Surrogate-model predictions

According to ML-predicted r²SCAN+rVV10, Fm-3m SrO(100) on Pnma SrHfO3(010) has an ideal work of separation of 1.2 J m-2.
According to ML-predicted r²SCAN+rVV10, the La (100) (Fm-3m)/CuAlS<sub>2</sub> (101) (I-42d) interface (remark: this method failed a lab check: work of separation) has an ideal work of separation of 1.78 J m-2.
At the ML-predicted r²SCAN+rVV10 level, the Nb<sub>2</sub>AlC (0001) (P6<sub>3</sub>/mmc)/TiSb<sub>2</sub> (101) (I4/mcm) interface shows an ideal work of separation of 3.56 J m-2.
At the ML-predicted r²SCAN+rVV10 level, Pnma TiSi(001) on P63/m Si3N4(0001) (remark: this method failed a lab check: work of separation) shows an ideal work of separation of 2.87 J m-2.
At the ML-predicted r²SCAN+rVV10 level, the Ti<sub>5</sub>Te<sub>4</sub> (110) (I4/m)/Pt (111) (Fm-3m) interface shows an ideal work of separation of 2.53 J m-2.
According to ML-predicted r²SCAN+rVV10, P4/mmm TiAl(001) on P42/mnm CoGa3(001) has an ideal work of separation of 4.66 J m-2.
At the ML-predicted r²SCAN+rVV10 level, P-3m1 ZrSe2(0001) on P43212 Cu2S(102) shows an ideal work of separation of 0.58 J m-2.
According to ML-predicted r²SCAN+rVV10, the SrNbO<sub>3</sub> (010) (Pnma)/Pt<sub>2</sub>Si (112) (I4/mmm) interface has an ideal work of separation of 2.52 J m-2.
At the ML-predicted r²SCAN+rVV10 level, the Nd<sub>2</sub>S<sub>3</sub> (101) (Pnma)/PrBr<sub>3</sub> (10-10) (P6<sub>3</sub>/m) interface shows an ideal work of separation of 0.31 J m-2.
At the ML-predicted r²SCAN+rVV10 level, the HgIn (10-14) (R-3m)/Zr<sub>2</sub>Se (010) (Pnnm) interface shows an ideal work of separation of 2.04 J m-2.
According to ML-predicted r²SCAN+rVV10, the Co<sub>2</sub>AlSi<sub>2</sub> (0001) (P-3m1)/LaSn<sub>3</sub> (100) (Pm-3m) interface has an ideal work of separation of 2.08 J m-2.
At the ML-predicted r²SCAN+rVV10 level, P21/m Ir4Si5(100) on Pnma PtSi(100) shows an ideal work of separation of 3.52 J m-2.